Learned estimates of DFT results for possibly hypothetical materials (not simulated directly).

GaRa₂S₅Sc [#51] by ML-r²SCAN => hole polaron binding energy 85 meV